According to ML-r2SCAN+rVV10, In2O3–ZnO–SnO2 glass (34.2 mol% In2O3, 55 mol% ZnO, 10.7 mol% SnO2) (remark: a learned potential made the glass) has a formation energy of -1.69 eV per atom.
According to ML-r2SCAN+rVV10, (SnO2)0.674(In2O3)0.105(ZnO)0.11(HfO2)0.11 glass (remark: a learned potential made the glass) has a formation energy of -1.95 eV per atom.
At the ML-DFT (r2SCAN) level, amorphous Fe52Ni34Ta8B6 (remark: a learned potential made the glass) shows a formation energy of 0.04 eV per atom.
According to ML-r2SCAN+rVV10, amorphous Ti62Ge31Zr7 oxide (remark: a learned potential made the glass) has a formation energy of -2.82 eV per atom.
According to ML-r2SCAN+rVV10, amorphous Si53Ag47 oxide (remark: a learned potential made the glass) has a formation energy of -2.15 eV per atom.
According to ML-r2SCAN+rVV10, Zr38Si36Te26 glass (at.%) (remark: a learned potential made the glass) has a formation energy of -0.52 eV per atom.
At the ML-r2SCAN+rVV10 level, amorphous As55Nb30Se15 (remark: a learned potential made the glass) shows a formation energy of -0.38 eV per atom.
According to ML-r2SCAN+rVV10, (HfO2)0.964(Nb2O5)0.036 glass (remark: a learned potential made the glass) has a formation energy of -3.67 eV per atom.
According to ML-r2SCAN+rVV10, (ZnO)0.444(In2O3)0.209(ZrO2)0.248(Ga2O3)0.098 glass (remark: a learned potential made the glass) has a formation energy of -2.16 eV per atom.
At the ML-r2SCAN+rVV10 level, amorphous Ta60Te40 oxide (remark: a learned potential made the glass) shows a formation energy of -2.32 eV per atom.
At the ML-r2SCAN+rVV10 level, glassy Zn89Ge6Sb5 (at.%) (remark: a learned potential made the glass) shows a formation energy of 0.10 eV per atom.
At the ML-r2SCAN+rVV10 level, (ZrO2)0.817(Y2O3)0.112(La2O3)0.071 glass (remark: a learned potential made the glass) shows a formation energy of -3.73 eV per atom.
At the ML-r2SCAN+rVV10 level, Te42Se58 glass (at.%) (remark: a learned potential made the glass) shows a formation energy of 0.09 eV per atom.
At the ML-r2SCAN+rVV10 level, amorphous Al92O8 at 2.376 g/cm³ (remark: a learned potential made the glass) shows a formation energy of -0.20 eV per atom.
According to ML-r2SCAN+rVV10, Si0.74B0.23Al0.03O1.41N0.31 glass (remark: a learned potential made the glass) has a formation energy of -2.48 eV per atom.
At the ML-r2SCAN+rVV10 level, (Al2O3)0.816(Y2O3)0.078(B2O3)0.049(BaO)0.058 glass (remark: a learned potential made the glass) shows a formation energy of -3.25 eV per atom.
According to ML-r2SCAN+rVV10, amorphous Sb57Ag21Zn13Hf9 oxide (remark: a learned potential made the glass) has a formation energy of -1.60 eV per atom.
At the ML-r2SCAN+rVV10 level, amorphous In72Ge16Mo12 oxide (remark: a learned potential made the glass) shows a formation energy of -1.86 eV per atom.
At the ML-r2SCAN+rVV10 level, (Sc2O3)0.429(ZnO)0.571 glass (remark: a learned potential made the glass) shows a formation energy of -2.98 eV per atom.
At the ML-r2SCAN+rVV10 level, (Nb2O5)0.51(Na2O)0.21(K2O)0.2(P2O5)0.08 glass (remark: a learned potential made the glass) shows a formation energy of -2.68 eV per atom.
At the ML-r2SCAN+rVV10 level, amorphous Zn36Ga34In30 oxide (remark: a learned potential made the glass) shows a formation energy of -1.78 eV per atom.
According to ML-DFT (r2SCAN), glassy Fe66Nb20P14 (at.%) (remark: a learned potential made the glass) has a formation energy of -0.09 eV per atom.
At the ML-r2SCAN+rVV10 level, Si52C38O10 glass (at.%, density 2.197 g/cm³) (remark: a learned potential made the glass) shows a formation energy of -0.11 eV per atom.
At the ML-r2SCAN+rVV10 level, Si53Sb8Te39 glass (at.%) (remark: a learned potential made the glass) shows a formation energy of 0.10 eV per atom.
At the ML-DFT (r2SCAN) level, amorphous W85Ni15 (remark: a learned potential made the glass) shows a formation energy of 0.36 eV per atom.
At the ML-r2SCAN+rVV10 level, amorphous Co78Sc22 oxide (remark: a learned potential made the glass) shows a formation energy of -2.14 eV per atom.
According to ML-r2SCAN+rVV10, amorphous Y60Lu31Ga9 oxide (remark: a learned potential made the glass) has a formation energy of -3.63 eV per atom.
According to ML-r2SCAN+rVV10, amorphous Co67K27Ge6 oxide (remark: a learned potential made the glass) has a formation energy of -1.64 eV per atom.
According to ML-DFT (r2SCAN), amorphous Ta72Ni25Lu3 (remark: a learned potential made the glass) has a formation energy of 0.04 eV per atom.
According to ML-r2SCAN+rVV10, amorphous Nb72Al28 oxide (remark: a learned potential made the glass) has a formation energy of -2.92 eV per atom.
According to ML-r2SCAN+rVV10, Zr52Mg21Se27 glass (at.%) (remark: a learned potential made the glass) has a formation energy of -0.70 eV per atom.
According to ML-DFT (r2SCAN), glassy Co90Y5Al5 (at.%) (remark: a learned potential made the glass) has a formation energy of 0.03 eV per atom.